Machine-learning estimates for real and hypothetical materials (not first-principles results)

| crystal | space group | method | energy separation between the two lowest conduction bands [eV] |
|---|---|---|---|
| Mn12H4Cl4Te4 | R3, #146 | ML-r2SCAN+rVV10 | 0.40 |
| HgSb2O6 | P-31m, #162 | ML-DFT-r2SCAN | 4.22 |
| Gd3NbO7 | Pc | ML-DFT-r2SCAN | 0.05 |
| Ag2AsF5 | Pnma | ML-DFT-r2SCAN | 0.16 |
| Sn20H18OS | P21 | ML-r2SCAN+rVV10 | 0.03 |
| AgC4N3 | Ima2, #46 | ML-r2SCAN+rVV10 | 0.04 |
| Al4Si6B6Pb3O30 | P-1, #2 | ML-DFT-r2SCAN | 0.23 |
| Sc2YCe3I3N6 | P-4, #81 | ML-r2SCAN+rVV10 | 0.03 |